A fitted model's guesses for real and hypothetical materials (not first-principles results).

| compound | space group | theory | remark | result |
|---|---|---|---|---|
| Rb$_3$InMnO$_2$F$_4$ | P-1 | ML-r2SCAN | - | electronic permittivity by r2SCAN 2.68 |
| amorphous Mg70O30 oxynitride with 23% N | - | ML-r²SCAN+rVV10 | a learned potential made the glass | formation energy -2.63 eV/atom |